Every entry in this file is a machine-learned estimate of what the listed functional would return, not a calculated or measured result. Some random noise has been added.

Our estimated HSE06 estimate of the pair binding strength (energy by which the neutral pair lies below its separate neutral constituents) for Ca at a site normally held by Ge and substitutional Ca side by side in germanium is about 2.7 eV.
Within estimated HSE06, the binding energy (cost of moving the two defects far apart, all species neutral) for the first-neighbour pair formed by the Ag interstitial and the Pd interstitial in SiGe comes to 0.7 eV.
In the case of the first-neighbour pair formed by the W-on-Si substitution and the Mn-on-Si substitution in silicon, the neutral-state binding energy from estimated HSE06 is 1.94 eV.
Estimated defect binding energy (pair and separate parts all uncharged, positive means bound) for one Ru atom in place of a host Ge atom paired with the H_Ge substitutional defect at nearest-neighbour distance in SiGe (estimated HSE06): 0.6 eV.
With the estimated HSE06 functional, the pairing energy (isolated neutral defects minus neutral pair, positive if bound) for a complex of Cd on a host lattice site and the O_Si substitutional defect at nearest-neighbour separation in Si works out to 2.4 eV.
Based on estimated HSE06, the pair binding strength (energy by which the neutral pair lies below its separate neutral constituents) for one B atom in an interstitial position in the first coordination shell of Co occupying one Si site in SiGe (F-43m) is estimated at 2.84 eV.
Question: For a single Zr atom replacing Si adjacent to the Mo_Si substitutional defect in silicon, what is the pair dissociation energy (energy needed to split the neutral pair into isolated neutral defects) in estimated HSE06? Answer: 2.6 eV.
